- hexagonal Ti3CdGe2Te7Se2 [P-62m]: ML-r2SCAN+rVV10 longitudinal sound speed 3.05 km/s
- LaZnAl4 [F-43m]: ML-DFT-r2SCAN longitudinal sound speed 5.11 km/s
- Nd3Fe2Co9B3Ru [P6/mmm]: ML-DFT-r2SCAN (remark: probably metallic, and in good metals electrons carry most of the heat) minimum lattice thermal conductivity 1.08 W/(m K)
- Cu6Ni7Ir2Rh [Ccce]: ML-DFT-r2SCAN cohesive energy 4.68 eV/atom